Machine-learning estimates, not calculations

ML-predicted r2SCAN predicts that La interstitial migration in zincblende gallium monophosphide (space group F-43m, cubic) (3+ charge state) has a migration barrier of 1.58 eV.
ML-estimated r2SCAN gives Va_{Sn}-mediated Fe_{Sn} diffusion in rutile tin(IV) oxide (space group P42/mnm, tetragonal) (neutral charge state) a migration barrier of 3.5 eV.
ML-predicted r2SCAN gives Va_{Ni}-mediated Ru_{Ni} diffusion in fcc nickel (space group Fm-3m, cubic) a migration barrier of 1.42 eV.
ML-r2SCAN predicts that Si interstitial migration in zincblende cadmium(II) telluride (space group F-43m, cubic) (4+ charge state) has a migration barrier of 1.3 eV.